1. CuAu(101) [P4/mmm] with a Ta5Ge3(101) [I4/mcm] overlayer: ML-r2SCAN+rVV10 (remark: this method failed a lab check) interfacial work of separation 3.18 J m⁻²
2. Ba0.5Ca0.5Hf0.25Sn0.75O3/KTa0.5Nb0.5O3 on YSc0.25In0.75O3(001): an ML model of a dielectric-dependent hybrid+SOC (remark: this method failed a lab check) Ec(KTa0.5Nb0.5O3) - Ec(Ba0.5Ca0.5Hf0.25Sn0.75O3) -1.39 eV
3. Ba5Si2Bi [I4/mcm]: ML-r2SCAN bare plasma frequency ωpl 0.51 eV
4. orthorhombic CsNaAlF6 [Pnma, no. 62]: ML-r2SCAN enthalpy of formation -3.13 eV per atom
5. orthorhombic Mg2ZnO3 [Cmc21, no. 36], magnesium-site germanium, at the allowed chemical potentials that minimize its formation energy: ML-r2SCAN with HSE06 band edges (remark: further charges may be stable) midgap formation energy -0.18 eV
6. α-Ba2ZrF8: ML-r2SCAN+rVV10 enthalpy of formation -3.92 eV per atom
7. Pnma La2TiO5(001) on Fm-3m SrO(100): ML-r2SCAN+rVV10 with HSE06 band edges Ev(La2TiO5) - Ev(SrO) -0.53 eV
8. Nb4AuAlC2 [P-6m2], (10-10) surface: ML-r2SCAN workfunction 4.08 eV
9. monoclinic RhPt3Cu [P21/m, no. 11]: ML-r2SCAN enthalpy of formation -0.05 eV per atom
10. Be(0001) [P63/mmc] with a ZnAs2(100) [P21/c] overlayer: ML-r2SCAN+rVV10 (remark: this method failed a lab check) interfacial work of separation 1.14 J m⁻²
11. orthorhombic AlTiNiPt [Pmmm, no. 47]: ML-r2SCAN K0 187 GPa
12. Tl(0001)/fluorite-structured BaF2(111) interface: ML-r2SCAN+rVV10 with HSE06 band edges barrier height ΦBn 3.01 eV
13. Ti3Rh5 contact to N-terminated diamond(110): ML-r2SCAN with HSE06 band edges (remark: this method failed a lab check) barrier height ΦBn 2.61 eV
14. CoSn(0001) [P6/mmm]/Al5C3N(0001) [P63/mmc] contact: ML-r2SCAN+rVV10 with HSE06 band edges (remark: this method failed a lab check) barrier height ΦBn 0.87 eV
15. triclinic KPaSb4W2O19 [P-1, no. 2], (01-1) slab: ML-r2SCAN valence band maximum below the vacuum level 6.77 eV
16. glassy Si0.5La0.26Zr0.24O1.87: ML-r2SCAN+rVV10 (remark: a learned potential made the glass) formation energy -3.36 eV per atom
17. tetragonal Nb4Hf2N3As3 [P-421m, no. 113]: ML-r2SCAN predicted band gap 0.00 eV
18. trigonal AgZnGaF6 [P-31c, no. 163]: ML-r2SCAN electron effective mass 0.49 m₀
19. trigonal Cs9Sm2Al2Sb4As3 [P-3m1, no. 164]: ML-r2SCAN (remark: without LO-TO splitting) maximum zone-center phonon frequency (no LO-TO splitting) 385 1/cm
20. trigonal LaAgZnAs2 [P3m1, no. 156]: ML-r2SCAN+rVV10 K0 76 GPa
21. Cd2Ti4N3 [R-3m], (11-26) surface: an ML model of the study of adsorption in HSE06 (starting from r2SCAN's structures) hybrid-DFT (HSE06) adsorption energy for *H -0.87 eV
22. Fm-3m CaO(100) on Fd-3m C(100): ML-r2SCAN+rVV10 with HSE06 band edges Ev(CaO) - Ev(C) -0.09 eV
23. monoclinic SrPbHgO2Cl2 [Cm, no. 8]: ML-r2SCAN ε(0) 15.6
24. Zn2PN3(100) [Cmc21]/CdSnAs2(110) [I-42d], coincidence cell 4: ML-r2SCAN+rVV10 with HSE06 band edges Ev(Zn2PN3) - Ev(CdSnAs2) -1.18 eV
25. orthorhombic CuAsSe2 [Pna21, no. 33]: ML-r2SCAN and r2SCAN+rVV10 ε(0) 16.5
26. glassy Hf0.65Al0.22Ba0.13OxNy (N/(N+O) = 0.22): ML-r2SCAN+rVV10 (remark: a learned potential made the glass) gravimetric density 7.80 g/cm³
27. CaHI(001) [P4/nmm]/YAlO3(100) [Pnma], coincidence cell 2: ML-r2SCAN+rVV10 with HSE06 band edges Ev(CaHI) - Ev(YAlO3) 1.06 eV
28. orthorhombic NbVFeB13 [Pmmm, no. 47]: ML-r2SCAN bare plasma frequency ωpl 2.86 eV
29. rhombohedral BaMo(SO4)3 [R3c, no. 161]: ML-r2SCAN electronic dielectric constant 2.96
30. hexagonal Ti2CrB6 [P6/mmm, no. 191], (11-21) slab: ML-r2SCAN r2SCAN-calculated hydrogen adsorption energy ΔE_H -0.86 eV
31. monoclinic Na3GaB4O9 [P21/m, no. 11]: ML-r2SCAN electron effective mass 0.58 m₀
32. tetragonal YNi2B2N [I4/mmm, no. 139]: ML-r2SCAN (remark: without LO-TO splitting) maximum zone-center phonon frequency (no LO-TO splitting) 1197 1/cm